Estimates for ideal, clean interfaces

At the ML-predicted r²SCAN+rVV10 level, I4/m Ti5Se4(110) on Fd-3m Ge(110) (remark: this method failed a lab check: work of separation) shows a work of separation of 1.09 J/m².

At the ML-predicted r²SCAN+rVV10 level, P-6m2 NbN(10-10) on P4/mmm FePt(001) shows a work of separation of 3.46 J/m².

According to ML-predicted r²SCAN+rVV10, the hexagonal PdTe (10-10)/cubic Ge (110) interface (remark: this method failed a lab check: work of separation) has a work of separation of 1.6 J/m².

According to ML-predicted r²SCAN+rVV10, the tetragonal Mo2B (211)/NaCl-type KH (100) interface (remark: this method failed a lab check: work of separation) has a work of separation of 1.19 J/m².

According to ML-predicted r²SCAN+rVV10, the trigonal Ge2Sb2Te5 (0001)/monoclinic Ba2Bi2O5 (10-1) interface has a work of separation of 0.3 J/m².

At the ML-predicted r²SCAN+rVV10 level, C2/m Gd3BiO3(001) on Cmc21 Cs2S3(110) shows a work of separation of 0.72 J/m².

According to ML-predicted r²SCAN+rVV10, P6/mmm CoSn(0001) on C2/m CuNbO3(021) (remark: this method failed a lab check: work of separation) has a work of separation of 1.33 J/m².

According to ML-predicted r²SCAN+rVV10, the cubic Mg3NF3 (100)/tetragonal Cu2HgSiTe4 (001) interface has a work of separation of 0.79 J/m².

According to ML-predicted r²SCAN+rVV10, Os (0001) bonded to Ti5Si3 (10−10) (Mn5Si3 type) (remark: this method has passed no lab check, and failed one on pairs that react) has a work of separation of 5.52 J/m².

According to ML-predicted r²SCAN+rVV10, R-3c NaNO3(10-14) on I41/a BaMoO4(112) has a work of separation of 0.51 J/m².

At the ML-predicted r²SCAN+rVV10 level, the cubic Pd13Te3 (111)/trigonal SrMg2As2 (0001) interface (remark: this method failed a lab check: work of separation) shows a work of separation of 2.27 J/m².

At the ML-predicted r²SCAN+rVV10 level, the rock-salt ThGe (100)/body-centered cubic K (110) interface shows a work of separation of 0.65 J/m².

According to ML-predicted r²SCAN+rVV10, the tetragonal BaHfN2 (001)/tetragonal AlInAs2 (112) [zincblende (110)] interface has a work of separation of 0.6 J/m².

At the ML-predicted r²SCAN+rVV10 level, the orthorhombic Cu3Sn (100)/hexagonal Ta3AlC2 (0001) interface shows a work of separation of 3.62 J/m².

According to ML-predicted r²SCAN+rVV10, P63/mmc Co(0001) on P6222 NbGe2(10-10) has a work of separation of 3.29 J/m².

According to ML-predicted r²SCAN+rVV10, Fm-3m Co2MnGa(100) on P63/mmc WSe2(0001) (remark: this method failed a lab check: work of separation) has a work of separation of 1.19 J/m².

According to ML-predicted r²SCAN+rVV10, the cubic LaRu2 (100)/tetragonal HfH2 (101) interface has a work of separation of 2.71 J/m².

According to ML-predicted r²SCAN+rVV10, the cubic ScSb (100)/tetragonal PbClF (001) interface (remark: this method failed a lab check: work of separation) has a work of separation of 0.79 J/m².

According to ML-predicted r²SCAN+rVV10, the polar orthorhombic ZrO2 (110)/orthorhombic La3TaO7 (100) interface has a work of separation of 1.55 J/m².

According to ML-predicted r²SCAN+rVV10, the tetragonal HfH2 (101)/γ-KNO3 (11-20) interface (remark: this method failed a lab check: work of separation) has a work of separation of 0.77 J/m².

According to ML-predicted r²SCAN+rVV10, the orthorhombic CuSe2 (010)/α-Co2Si (001) interface has a work of separation of 2.67 J/m².

At the ML-predicted r²SCAN+rVV10 level, the face-centered cubic Pt (111)/rhombohedral Sr3P2O8 (01-12) interface (remark: this method failed a lab check: work of separation) shows a work of separation of 0.88 J/m².

At the ML-predicted r²SCAN+rVV10 level, the tetragonal Ba2OTe (001)/scheelite-type CaZnF4 (001) interface shows a work of separation of 0.69 J/m².

According to ML-predicted r²SCAN+rVV10, Al(001) on PbF2(111) (fluorite structure) (remark: this method failed a lab check: a work of adhesion's change between two substrates) has a work of separation of 0.95 J/m².